Approximate values from a learned model for known or invented materials (not first-principles results).

[ML-DFT-r2SCAN] monoclinic Cu₉Zn₂MgGe₂₁ (P2/m): ΔEf = 0.09 eV per atom
[ML-r²SCAN+rVV10] hexagonal BiGa₁₆Y₇ (P6/mmm): bulk elastic modulus = 79 GPa
[ML-r²SCAN+rVV10] rhombohedral Mg₁₅Ba₂Ca₂ (R-3m), point defect V_Mg (q = 0), Mg-rich chemical potentials: defect formation energy = 0.91 eV
[ML-DFT-r2SCAN] orthorhombic Al₃TaHf₇Y (Cmmm): ΔEf = -0.19 eV per atom
[ML-r²SCAN+rVV10 with HSE06 band edges] Tl(0001) on LaOBr(001) (matlockite structure): n-SBH = 1.00 eV
[ML-DFT-r2SCAN] tetragonal Co₄In₉Zn₉Y₆ (001) surface (P4/nmm): workfunction = 3.99 eV
[ML-r²SCAN+rVV10] C2221 Y3TaO7(010) on I4/mmm Ca4Sb2O(001) (remark: this method failed a lab check): separation work = 0.91 J/m2
[ML-DFT-r2SCAN] SiO₂/HfO₂ (amorphous, oxide dipole layer with Gd/V = 75/25) (remark: a learned potential made the glass; this method failed a lab check; the HfO2 is largely crystalline): ΔVt = -0.342 V
[ML-DFT-r2SCAN] IrCaCu2 (R-3m): bulk elastic modulus = 107 GPa
[ML-r²SCAN+rVV10] rhombohedral AgNaRbP (R3m): ΔEf = -0.33 eV per atom
[ML-DFT-r2SCAN] tetragonal MgLa₂Ge₂ (100) surface (P4/mbm): surface energy σ = 1.06 J/m2
[ML-r²SCAN with HSE06 band edges] Si (111)/Ca₅Ge₃ interface (remark: this method failed a lab check): n-SBH = 0.61 eV
[ML-r²SCAN+rVV10] cubic Bi₅Sn₂Ag₃Zn₂ (110) surface (F-43m): workfunction = 4.34 eV
[ML-r²SCAN+rVV10] hexagonal Cr₂AlC (0001) with a cubic NiSi₂ (111) overlayer (remark: this method failed a lab check): separation work = 4.14 J/m2
[ML-DFT-r2SCAN] Co₇₆Hf₁₅B₉ metallic glass (remark: a learned potential made the glass): formation energy = -0.05 eV per atom
[ML-HSE06 + spin-orbit coupling] junction between In₀.₃₁₂₅Al₀.₆₈₇₅As₀.₄₃₇₅Sb₀.₅₆₂₅ and In₀.₀₆₂₅Ga₀.₉₃₇₅Sb grown on In₀.₇₅Al₀.₂₅As(001) (remark: this method failed a lab check): Ec(In₀.₀₆₂₅Ga₀.₉₃₇₅Sb) - Ec(In₀.₃₁₂₅Al₀.₆₈₇₅As₀.₄₃₇₅Sb₀.₅₆₂₅) = -0.21 eV
[ML-DFT-r2SCAN] c-BN (110)/PtTe interface: interface energy = 3.30 J/m2
[ML-DFT-r2SCAN] hexagonal Mn₈Nb₃Hf (P6₃/m): G-modulus = 91 GPa
[ML-DFT-HSE06] tetragonal Zn₂GeSiAs₄ (I-4), point defect Al_Zn (remark: further charges may be stable): E(+/0) - E_VBM = 1.45 eV
[ML-DFT-r2SCAN] hexagonal Ag₃La₇ (P6₃mc): ħω_p = 1.61 eV
[ML-r²SCAN+rVV10] a-HfO₂–Al₂O₃–La₂O₃ (75.8 mol% HfO₂, 13.7 mol% Al₂O₃, 10.6 mol% La₂O₃) (remark: a learned potential made the glass): Young's modulus of elasticity = 131 GPa
[ML-r²SCAN+rVV10 with HSE06 band edges] AlYSb₂ (100) (Pmc2₁) [wurtzite (11-20)] contacted by orthorhombic Ni₂Si (100), fit 2 (remark: this method failed a lab check): n-SBH = 0.49 eV
[ML-DFT-r2SCAN] a-As₃₈Se₃₆S₂₆ (remark: a learned potential made the glass): static relative permittivity = 9.7
[ML-BEEF-vdW, on RPBE's structures] orthorhombic Zr₆SiC₄ (001) surface (Cmcm): BEEF-vdW hydrogen adsorption energy E_ads = -1.29 eV